Surrogate-model predictions

TaC (100) [Fm-3m] on top of NbRh<sub>3</sub> (110) [Pm-3m] / ML-estimated r2SCAN+rVV10 / ideal work of separation (W<sub>sep</sub>): 3.36 J/m2